* Ni2Nb2O7 in C2/m, (010) facet, from the bulk band edges: ML-r2SCAN+U ionization energy 7.12 eV
* Mg4TaNbIn2N8 in Pmn21, (010) surface, from the bulk band edges: ML-HSE06 ionization energy 5.70 eV
* RaNiIO6 in P312, (20-21) facet, from the bulk band edges: ML-HSE06 ionization energy 6.85 eV
* K2NaGaP2 in Ibam, (101) facet, from the bulk band edges: ML-r2SCAN+rVV10 ionization energy 3.53 eV
* BaMn3O4 in Pmmm, (112) surface, from the bulk band edges: ML-r2SCAN+U+rVV10 ionization energy 3.52 eV
* H23C14N5O4 in Pmm2, (111) surface, from the bulk band edges: ML-r2SCAN ionization energy 5.30 eV
* CaAg2GeS4 in I-42m, (103) facet, from the bulk band edges: ML-HSE06 ionization energy 5.89 eV
* CrSbF10 in P21/c, (10-2) facet, from the bulk band edges: ML-HSE06 ionization energy 11.14 eV